Neural-network predictions for real and hypothetical materials (not simulated directly)

Calculations on Al31BN32 (#215) with ML-r2SCAN yield an electron band mass of 0.39 m₀.

Calculations on Li4ZnP2 (#160) with ML-r2SCAN+rVV10 yield an electron band mass of 0.36 m₀.

With ML-r2SCAN, we obtain for Sr2Pb(OH)8 (#14) an electron band mass of 0.60 m₀.

Calculations on Sr12Nb4P2O27 (#140) with ML-r2SCAN yield an electron band mass of 2.8 m₀.

With ML-r2SCAN+U, we obtain for BaMg2Sc8O15 (#36) an electron band mass of 2.39 m₀.

Calculations on ordered Hg0.75Cd0.25Br2 (#166) with ML-r2SCAN+rVV10 yield an electron band mass of 0.32 m₀.

Calculations on C16H28Au4I4N4O2S2 (P-1) with ML-r2SCAN+rVV10 yield an electron band mass of 2.08 m₀.

With ML-r2SCAN+rVV10, we obtain for C18H13ClN2O (#2) an electron band mass of 6.5 m₀.

Calculations on AlVGaPO8 (#2) with ML-r2SCAN yield an electron band mass of 11.4 m₀.

With ML-r2SCAN+rVV10, we obtain for Dy2SnGe2TeS5 (#36) an electron band mass of 0.38 m₀.

With ML-r2SCAN, we obtain for Ag3InGeO5 (#11) an electron band mass of 0.37 m₀.

Calculations on C6H4B2Br6N2Se (#15) with ML-r2SCAN+rVV10 yield an electron band mass of 5.3 m₀.

With ML-r2SCAN, we obtain for Sr14Mg8WS7O46 (#67) an electron band mass of 2.08 m₀.

Calculations on RbCs2PrI6 (#12) with ML-r2SCAN yield an electron band mass of 1.94 m₀.

With ML-HSE06 with spin-orbit coupling where it matters, over all directions, we obtain for MnS2 (manganese disulfide) (#41) an electron band mass of 1.04 m₀.

Calculations on Hf2TiPd4Sb4 (#121) with ML-r2SCAN yield an electron band mass of 0.93 m₀.

Calculations on Cs24TiGe16Au7 (Pnnm) with ML-r2SCAN+rVV10 yield an electron band mass of 1.57 m₀.

Calculations on LaHg3PS5O2 (#2) with ML-r2SCAN+rVV10 yield an electron band mass of 0.38 m₀.

Calculations on La3ScV4O16 (#21) with ML-r2SCAN yield an electron band mass of 1.41 m₀.

With ML-r2SCAN+rVV10, we obtain for Ba2HfSe4 (#40) an electron band mass of 0.62 m₀.

Calculations on Na2CdSnS4 (#82) with ML-r2SCAN+rVV10 yield an electron band mass of 0.33 m₀.

With ML-r2SCAN+rVV10, we obtain for Y2Nb4Bi2WO20 (#12) an electron band mass of 1.35 m₀.

With ML-r2SCAN+rVV10, we obtain for Ba4PAsBr2 (P2/m) an electron band mass of 0.47 m₀.

With ML-r2SCAN+rVV10, we obtain for K2RbSnO2 (#58) an electron band mass of 1.85 m₀.